Properties predicted by machine learning for real and hypothetical materials.

Compound & Method & Barrier height ΦBn [eV] \\
\hline
RuAl(110)/LiGaO2(010) (β-NaFeO2 type) interface & ML-r2SCAN+rVV10 with HSE06 band edges & 1.39 \\
Pt3Sn(111)/ZrO2(001) (tetragonal zirconia structure) interface & ML-r2SCAN+rVV10 with HSE06 band edges & 1.57 \\